non-crystalline Si0.5B0.32Y0.18O1.19N0.37; ML-r²SCAN (remark: a learned potential made the glass); total dielectric constant (electronic + ionic) 7.21